Surrogate-model predictions

orthorhombic ZrGe2 (010) grown on tetragonal Hf3Te2 (001) was studied in estimated r2SCAN+rVV10, where its work of separation equals 1.4 J/m².